Estimates for ideal, clean interfaces

MAX-phase Ti2GaN(10-10) deposited on cubic BaZrO3(110)
functional: ML-predicted r2SCAN+rVV10
remark: this method failed a lab check: work of separation
work per unit area to separate the interface into two free surfaces: 1.2 J m⁻²

Fd-3m YNi2(100) on P63/mmc NbSe2(0001)
functional: ML-predicted r2SCAN+rVV10
work per unit area to separate the interface into two free surfaces: 2.2 J m⁻²

hexagonal Sc5Ge3(10-11) deposited on rhombohedral KYS2(10-14)
functional: ML-predicted r2SCAN+rVV10
remark: this method failed a lab check: work of separation
work per unit area to separate the interface into two free surfaces: 1.1 J m⁻²

NiAl(110) on B2O3(01−11) (trigonal boria structure)
functional: ML-predicted r2SCAN+rVV10
remark: this method failed a lab check: a work of adhesion's change between two substrates
reversible work per unit area to separate the interface into two free surfaces: 0.5 J m⁻²

TiN(001) on Sr-ended SrMoO3(001) (cubic perovskite structure)
functional: ML-predicted r2SCAN+rVV10
remark: this method has passed no lab check, and failed one on pairs that react
reversible work per unit area to separate the interface into two free surfaces: 0.9 J m⁻²

P-AuBr(001) deposited on orthorhombic Sr2Nb2O7(010)
functional: ML-predicted r2SCAN+rVV10
work per unit area to separate the interface into two free surfaces: 0.2 J m⁻²

Cmcm ZrGe2(010) on C2/m Ni3Sn4(20-1)
functional: ML-predicted r2SCAN+rVV10
work per unit area to separate the interface into two free surfaces: 2.5 J m⁻²

face-centered cubic Ag(111) deposited on rhombohedral AlF3(0001)
functional: ML-predicted r2SCAN+rVV10
remark: this method failed a lab check: work of separation
work per unit area to separate the interface into two free surfaces: 0.2 J m⁻²

Im-3m Nb(110) on F-43m InP(100)
functional: ML-predicted r2SCAN+rVV10
remark: this method failed a lab check: work of separation
work per unit area to separate the interface into two free surfaces: 3.2 J m⁻²

P6/mmm LaCu2(0001) on Cmcm TiSi2(021)
functional: ML-predicted r2SCAN+rVV10
work per unit area to separate the interface into two free surfaces: 3 J m⁻²

tetragonal NbPd3(001) deposited on cubic AlAs(110)
functional: ML-predicted r2SCAN+rVV10
remark: this method failed a lab check: work of separation
work per unit area to separate the interface into two free surfaces: 2.6 J m⁻²

Fm-3m Pt(100) on Fd-3m LaRu2(111)
functional: ML-predicted r2SCAN+rVV10
work per unit area to separate the interface into two free surfaces: 4 J m⁻²

A15 Nb3Au(100) deposited on B2 YAg(110)
functional: ML-predicted r2SCAN+rVV10
work per unit area to separate the interface into two free surfaces: 3.1 J m⁻²

P63/mmc La(0001) on I4/m Hf5Te4(110)
functional: ML-predicted r2SCAN+rVV10
work per unit area to separate the interface into two free surfaces: 1.6 J m⁻²

orthorhombic LaGaO3(100) deposited on orthorhombic ZnGeN2(010)
functional: ML-predicted r2SCAN+rVV10
work per unit area to separate the interface into two free surfaces: 1.7 J m⁻²

cubic FeNi3(111) deposited on rhombohedral Ti8C5(01-12)
functional: ML-predicted r2SCAN+rVV10
work per unit area to separate the interface into two free surfaces: 3.9 J m⁻²

tetragonal Hf2Ge(112) deposited on hexagonal HfB2(0001)
functional: ML-predicted r2SCAN+rVV10
work per unit area to separate the interface into two free surfaces: 5 J m⁻²

cubic HfN(100) deposited on tetragonal Mn2Au(001)
functional: ML-predicted r2SCAN+rVV10
work per unit area to separate the interface into two free surfaces: 3.7 J m⁻²

P-3m1 Sb2Te(0001) on I-42d CuAlS2(110)
functional: ML-predicted r2SCAN+rVV10
remark: this method failed a lab check: work of separation
work per unit area to separate the interface into two free surfaces: 0.4 J m⁻²

orthorhombic ScAlN2(010) [wurtzite (10-10)] deposited on cubic Rb2PtCl6(100)
functional: ML-predicted r2SCAN+rVV10
work per unit area to separate the interface into two free surfaces: 0.7 J m⁻²

orthorhombic BiTi8O7(010) deposited on cubic Fe(100)
functional: ML-predicted r2SCAN+rVV10
work per unit area to separate the interface into two free surfaces: 3.7 J m⁻²

cubic Cs2PtCl6(100) deposited on cubic CaTe(100)
functional: ML-predicted r2SCAN+rVV10
work per unit area to separate the interface into two free surfaces: 0.2 J m⁻²

tetragonal Ba3TiS5(001) deposited on orthorhombic OsP2(101)
functional: ML-predicted r2SCAN+rVV10
work per unit area to separate the interface into two free surfaces: 1.2 J m⁻²

orthorhombic IrSi(010) deposited on rhombohedral MgPSe3(0001)
functional: ML-predicted r2SCAN+rVV10
remark: this method failed a lab check: work of separation
work per unit area to separate the interface into two free surfaces: 1.1 J m⁻²